These calculated values have been blurred a little, so none is exact

Task: estimate the approximate HSE06 result for the C_Si-O_i complex in β-Si3N4 (space group P63/m) (remark: C_Si–O_i(+2) can rearrange into a lower defect; C_Si–O_i can rearrange into a lower defect; the host may rearrange around C_Si–O_i(+2)).
Answer: complex binding energy, C_Si(+1) + O_i(+1) → C_Si–O_i(+2) 1.51 eV

Task: estimate the approximate HSE06 result for an extra O atom between lattice sites in the first coordination shell of substitutional Si on the Ga site in β-Ga2O3 (space group C2/m).
Answer: +1/-1 thermodynamic level below the CBM 2.23 eV

Q: What does approximate HSE06 give for a nearest-neighbor pair of an Y_Zr substitution and a Ge_Zr substitution in monoclinic ZrO2 (remark: the host may rearrange around Ge_Zr–Y_Zr(+1))?
A: The +1/0 level, VBM-referenced is 0.53 eV.

Q: What does approximate HSE06 give for the interstitial P atom in the +3 charge state in rutile GeO2?
A: The hopping barrier for long-range diffusion (in all three dimensions) is 2.46 eV.

Q: What does approximate HSE06 give for the Sr_Hf substitutional defect and substitutional Lu on the Hf site side by side in monoclinic HfO2?
A: The pair binding energy (Lu_Hf(-1) + Sr_Hf(-2) → Lu_Hf–Sr_Hf(-3)) is -0.03 eV.

Task: estimate the approximate HSE06 result for N on O's site next to N on O's site in hexagonal La2O3 (space group P-3m1) (remark: a level of N_O–N_O may be missing).
Answer: pair binding energy at total charge -2 -0.01 eV

Q: What does approximate r2SCAN give for Ti substituting Y and migrating via a Y vacancy with charge -2 in YOF (rhombohedral) (remark: In r2SCAN the search met a form with two or more host atoms on other elements' sites, 2.3 eV under the path's top; The lowest form's or the saddle's largest moves, in the smaller cell and then in HSE06, add up to over 0.8 Å, so HSE06's value is less sure)?
A: The kinetic barrier to long-range diffusion (within the (0 0 1) plane) is 3.38 eV.

Q: What does approximate HSE06 give for Be on B's site next to a vacancy of As in zinc-blende BAs (remark: Be_B–v_As can rearrange into a lower defect; v_As(+1) can rearrange into a lower defect)?
A: The binding energy when E_F lies at the valence band's top is 1.31 eV.

Task: estimate the approximate HSE06 result for a nearest-neighbor pair of a Mg_Al substitution and substitutional C on the O sublattice in α-Al2O3 (remark: C_O–Mg_Al(+5) may not be converged; C_O(+6) may not be converged).
Answer: energy gain upon C_O(+6) + Mg_Al(-1) → C_O–Mg_Al(+5) 3.17 eV

Task: estimate the approximate r2SCAN result for Sn migration by the interstitial mechanism in Y3Al5O12 (space group Ia-3d) (garnet, charge +2).
Answer: long-range migration barrier (in all three dimensions) 0.63 eV

Q: What does approximate r2SCAN give for titanium migration by the interstitial mechanism in GaN (space group P63mc) (wurtzite, charge +2, unpaired electrons: 2) (remark: If the spin changes on the way, to 0 unpaired electrons, the barrier in r2SCAN could be as low as 1.26 eV; If the spin changes on the way, to 0 unpaired electrons, the barrier in HSE06 could be as low as 1.52 eV)?
A: The activation energy for migration (within the (0 0 1) plane) is 1.88 eV.

Task: estimate the approximate r2SCAN result for C_i carrying total charge 0 in zinc-blende CdTe (unpaired electrons: 2) (remark: If the spin changes on the way, to 0 unpaired electrons, the barrier in r2SCAN could be as low as 0.78 eV; If the spin changes on the way, to 0 unpaired electrons, the barrier in HSE06 could be as low as 0.80 eV).
Answer: hopping barrier for long-range diffusion (in all three dimensions) 1.08 eV

Q: What does approximate HSE06 give for the nearest-neighbour pair of Zn substituting for In and the Zn-on-In substitution in bixbyite In2O3 (space group Ia-3)?
A: The 0/-2 level relative to the VBM is 1.7 eV.

Q: What does approximate r2SCAN give for the -1 state of Au_int in SiO2 (space group P3221) (α-quartz)?
A: The migration barrier (along [0 0 1]) is 0.67 eV.

Q: What does approximate HSE06 give for a complex of Al at a site normally held by Si and Sc substituting for Si at nearest-neighbour separation in 4H-SiC?
A: The equilibrium binding energy at mid-gap is -0.2 eV.

Q: What does approximate HSE06 give for the O_As-Te_As pair in cubic GaAs (remark: the host may rearrange around O_As–Te_As(0); the host may rearrange around O_As(-1))?
A: The binding energy (positive if they attract) (O_As(-1) + Te_As(+1) → O_As–Te_As(0)) is 0.17 eV.